Compound; Space group; Case; Theory; Remark; Result
Cd7Cu15Sn7AuSe8S24; Cm; at 300 K; ML-r2SCAN+rVV10; -; kL (no isotope scattering) 1.56 W/(m K)
SnS monolayer in contact with TiN(110); -; -; ML-r2SCAN+rVV10; -; unrelaxed work of separation W_sep 3.32 J/m^2
SnMnO4; P4_2/m; -; ML-r2SCAN+U; -; bulk modulus 164 GPa
amorphous Au47Se27Zn26 oxide; -; -; ML-r2SCAN meta-GGA; a learned potential made the glass; static dielectric constant ε0 11.7
cubic ZnS(110) on a tetragonal AlInP2(112) [zincblende (110)] substrate; -; -; ML-r2SCAN+rVV10 with HSE06 band edges; -; hole barrier from ZnS into AlInP2 -0.92 eV
ZrBaO3(010); Amm2; from the bulk band edges; ML-HSE06 hybrid DFT; -; IP 6.74 eV
L12 CuAu3(111)/tetragonal CdAs2(110) stack; -; -; ML-r2SCAN+rVV10 with HSE06 band edges; this method failed a lab check; electron injection barrier 0.27 eV
rutile RuO2(110) covered by cubic LaH2(111); -; -; ML-r2SCAN+rVV10; this method failed a lab check; W_sep 3.47 J/m^2